Surrogate-model predictions

At the ML-HSE06 level, interstitial C next to interstitial Li in wurtzite GaN (P63mc) (remark: shallow levels aren't counted) shows a position of the +3/+2 level above the VBM of 0.63 eV.
According to ML-predicted HSE06, the S_O-Be_i complex in baddeleyite-type HfO2 (remark: shallow levels aren't counted) has a ε(+6/+4) referenced to the valence band edge of 1.09 eV.
At the ML-estimated HSE06 level, the nearest-neighbour pair of In at a site normally held by Al and substitutional S on the N site in wurtzite AlN (P63mc) shows a binding energy (positive if they attract) (between neutral defects) of 0.2 eV.
According to surrogate HSE06, vacancy-assisted Sc on C sites (with V_C), q = -2 in 4H-SiC has an activation energy for migration of 4.31 eV.
At the ML-estimated HSE06 level, an interstitial Li atom next to one Be atom in an interstitial position in θ-Al2O3 (remark: shallow levels aren't counted) shows a (+1/-1) level measured from the valence band maximum of 6.29 eV.
According to estimated r2SCAN, mobile interstitial Na, q = +1 in ZrO2 (monoclinic) has a kinetic barrier to long-range diffusion of 2.35 eV.
At the ML-r2SCAN level, the +3 state of B on interstitial sites in Si3N4 (β-phase) shows a migration barrier of 0.59 eV.
According to ML-estimated HSE06, the first-neighbour pair formed by one Ca atom in place of a host Ga atom and the P_Ga substitutional defect in β-Ga2O3 (remark: shallow levels aren't counted) has a transition level above valence band (+1/-1) of 4.04 eV.
According to estimated HSE06, the 1NN complex of Ga occupying one W site with one La atom in place of a host W atom in 2H-WSe2 (remark: shallow levels aren't counted) has a E_C − ε(+1/0) of 1.4 eV.
At the ML-HSE06 level, a H_Si substitution paired with a copper atom at an interstitial site in diamond cubic Si (Fd-3m) (remark: shallow levels aren't counted) shows a transition level above valence band (0/-1) of 0.78 eV.
According to surrogate HSE06, the 1NN complex of the Ge-on-Hf substitution with substitutional Ga on the Hf site in HfZrO4 (Pc) (an ordered alloy) has a complex binding energy for total charge +1 of 0.46 eV.
At the ML-estimated HSE06 level, the 1NN complex of Sb occupying one Ge site with an extra Li atom between lattice sites in germanium shows a binding energy when E_F lies at mid-gap of -0.3 eV.
According to ML-predicted HSE06, the Ag_Ga-S_As pair in zinc-blende GaAs has a binding energy (positive if they attract) (Fermi level at the valence band's top) of 0.56 eV.
At the estimated HSE06 level, P at a site normally held by Si immediately neighbouring Mg substituting for Hf in zircon-type HfSiO4 shows a binding energy, neutral complex from neutral partners of 6.31 eV.
At the ML-HSE06 level, N on O's site next to Sc on Zn's site in wurtzite ZnO (P63mc) (remark: shallow levels aren't counted) shows a E_C − ε(+1/0) of 1.83 eV.
At the ML-predicted HSE06 level, a Sc_Si substitution paired with an Y atom occupying a Si site in α-quartz SiO2 (remark: shallow levels aren't counted) shows a +1/0 thermodynamic level (from VBM) of 1.13 eV.